RhSc8Zn2 [C2/m, #12]
functional: ML-r²SCAN
A^U: 1.22

CuHfRu2Ta4Zr4 [P21/c, #14]
functional: ML-r²SCAN
A^U: 0.153

Al6Ge4La3Ni2Y3 [P31m, #157]
functional: ML-r²SCAN
A^U: 0.33

BiMo2O6 [C2/c, #15]
functional: ML-r²SCAN+rVV10
A^U: 0.66

CuSn4RhW6N4 [I-4]
functional: ML-r²SCAN
A^U: 0.55

Ca2LiNaP2 [P-1, #2]
functional: ML-r²SCAN+rVV10
A^U: 0.43

Au3Cu2In3 [Pmmm, #47]
functional: ML-r²SCAN
A^U: 2.53

Cd6Ge3In11Pd4Y [Amm2, #38]
functional: ML-r²SCAN
A^U: 0.35

Ni2SbZr [P4/mmm, #123]
functional: ML-r²SCAN
A^U: 0.41

InLaMgSe3 [Cmcm, #63]
functional: ML-r²SCAN+rVV10
A^U: 3.4

CoGa2In8Pu2Y8 [P1, #1]
functional: ML-r²SCAN
A^U: 0.62

GeLa2Rh4Zr [P-4m2, #115]
functional: ML-r²SCAN
A^U: 2.47

Al2BeIn7STe4V4 [P-4m2, #115]
functional: ML-r²SCAN
A^U: 0.40

La4Zr3Si2Bi6Pd39 [Cccm]
functional: ML-r²SCAN
A^U: 0.195

C5H6OS [P212121, #19]
functional: ML-r²SCAN+rVV10
A^U: 1.29

Na3Mg35Ag29Sn7 [Ima2]
functional: ML-r²SCAN
A^U: 0.31

AuGa3KSb [P21/m, #11]
functional: ML-r²SCAN+rVV10
A^U: 2.37

La4S2Sn [Cmcm, #63]
functional: ML-r²SCAN+rVV10
A^U: 0.86

La2YDyO [Fmmm]
functional: ML-r²SCAN+rVV10
A^U: 0.67

Sc6SeTe2 [C2/m, #12]
functional: ML-r²SCAN
A^U: 0.75

S5Sr6 [C2/m, #12]
functional: ML-r²SCAN+rVV10
A^U: 0.45

CaGeNi4 [Cmmm, #65]
functional: ML-r²SCAN
A^U: 0.182

Ni2O9TeVY [P42nm, #102]
functional: ML-r²SCAN+U
A^U: 0.37

Ca2YGeBi4 [Cmcm]
functional: ML-r²SCAN+rVV10
A^U: 2.25

Ag2BrCa4Zn [R-3m, #166]
functional: ML-r²SCAN
A^U: 0.41

KSbTeSe [P21/c]
functional: ML-r²SCAN
A^U: 1.73

Ge13Nb3Zr [P321, #150]
functional: ML-r²SCAN
A^U: 0.118

Ga8IrSc2 [P4/mmm, #123]
functional: ML-r²SCAN
A^U: 0.240

GdYbV2O8 [I-4m2]
functional: ML-r²SCAN
A^U: 2.32

AlGeSc2Si [C2/m, #12]
functional: ML-r²SCAN
A^U: 0.34

C6H4HfN6O2 [P21/m, #11]
functional: ML-r²SCAN+rVV10
A^U: 5.0

B13Cr2Cs2Ge2Hf2 [I4/m, #87]
functional: ML-r²SCAN
A^U: 2.50